Machine-learning estimates, not calculations

I41md TaP(101) on Fd-3m Fe3O4(110) by ML-predicted r2SCAN+rVV10 → work of separation 2.63 J/m²
tetragonal Hf$_3$Te$_2$ (001)/cubic CaS (100) interface by ML-predicted r2SCAN+rVV10 (remark: this method failed a lab check: work of separation) → work of separation 0.33 J/m²
cubic ZrB$_{12}$ (111)/tetragonal WSi$_2$ (110) interface by ML-predicted r2SCAN+rVV10 → work of separation 4.09 J/m²
Im-3m Nb(110) on C2/m In2Si2O7(010) by ML-predicted r2SCAN+rVV10 (remark: this method failed a lab check: work of separation) → work of separation 2.76 J/m²
cubic CoGa (111)/trigonal SiTe$_2$ (0001) interface by ML-predicted r2SCAN+rVV10 → work of separation 2.15 J/m²
Be(0001) on Cu2O(111) (cuprite structure) by ML-predicted r2SCAN+rVV10 (remark: this method failed a lab check: a work of adhesion's change between two substrates) → work of separation 2.95 J/m²
tetragonal MoO$_2$ (001)/cubic BP (110) interface by ML-predicted r2SCAN+rVV10 (remark: this method failed a lab check: work of separation) → work of separation 1.2 J/m²
Ba(110) on YF3(001) (β-YF3 structure) by ML-predicted r2SCAN+rVV10 (remark: this method failed a lab check: a work of adhesion's change between two substrates) → work of separation 0.84 J/m²
hexagonal Ru (0001)/C40 NbGe$_2$ (10$\bar{1}$1) interface by ML-predicted r2SCAN+rVV10 → work of separation 4.06 J/m²
Pm-3m LaPb3(100) on I4/mcm Ta2Si(101) by ML-predicted r2SCAN+rVV10 → work of separation 2.19 J/m²
rhombohedral BaGeF$_6$ (01$\bar{1}$2)/orthorhombic antiperovskite Sr$_3$SiO (010) interface by ML-predicted r2SCAN+rVV10 → work of separation 1.43 J/m²
delafossite PtCoO$_2$ (0001)/trigonal MgBe$_2$N$_2$ (10$\bar{1}$1) interface by ML-predicted r2SCAN+rVV10 (remark: this method failed a lab check: work of separation) → work of separation 3.09 J/m²